Within ML-r2SCAN with HSE06 band edges, ScAl3 on O-terminated diamond(110) (remark: this method failed a lab check) is found to have an n-type SBH of 3.1 eV.